Machine-learning estimates, not calculations

monoclinic HfO2, substitutional La on the Hf sublattice beside Ag in place of one Hf atom by ML-estimated HSE06 (remark: shallow levels aren't counted) => -1/-2 level, VBM-referenced 1.28 eV
4H-SiC (P63mc), B_Si-Sn_Si complex by ML-estimated HSE06 (remark: shallow levels aren't counted) => 0/-1 ionization level above the VBM 0.4 eV
monoclinic ZrO2, magnesium at a zirconium site paired with tungsten on the zirconium site by surrogate HSE06 (remark: shallow levels aren't counted) => transition level above valence band (-2/-3) 5.16 eV